Rough figures, taken from calculations and perturbed at random

| compound | system | theory | distance of the +1/0 level below the conduction band [eV] |
|---|---|---|---|
| monoclinic ZrO2 | vacant O site in the first coordination shell of Y at a site normally held by Zr | approximate HSE06 | 1.25 |